Surrogate-model predictions

{"compound": "monoclinic HfO2", "space_group": "P21/c", "system": "As on the Hf sublattice adjacent to C on the O sublattice", "method": "ML-estimated HSE06", "stabilization energy of the pair in As_Hf(+1) + C_O(-2) → As_Hf–C_O(-1) [eV]": 2.79}